Compound & Theory & Interface energy [J/m²] \\
\hline
CdSe(000-1) covered by LaH2 & ML-r2SCAN & -1.9 \\
AlN(0001) covered by FeGe & ML-r2SCAN & 2.4 \\